Learned estimates of DFT results for materials that may not exist (not calculations)

When amorphous Si₀.₄₆Mg₀.₃₁Y₀.₁₂Ti₀.₁₁O₁.₆₃ is calculated with an ML model of a learned potential, the specific mass is 3.03 g/cm³.

When amorphous Se₀.₉Al₀.₁ is calculated with an ML model of a learned potential, the specific mass is 3.96 g/cm³.

When amorphous Al53Ga36Ti11 oxynitride with 12% N is calculated with an ML model of a learned potential, the specific mass is 3.61 g/cm³.

We ran an ML model of a learned potential on amorphous Ge85Mn15 oxide and found that its specific mass is 3.20 g/cm³.

When amorphous I58Si26Al16 oxide is calculated with an ML model of a learned potential, the specific mass is 3.80 g/cm³.

We ran an ML model of a learned potential on amorphous La48Si45Sr7 oxynitride with 22% N and found that its specific mass is 4.83 g/cm³.

We ran an ML model of a learned potential on amorphous Si₀.₈₇Ta₀.₁₃OxNy (N/(N+O) = 0.18) and found that its specific mass is 3.10 g/cm³.

When amorphous Si38La36Sr20Al6 oxynitride with 31% N is calculated with an ML model of a learned potential, the specific mass is 4.62 g/cm³.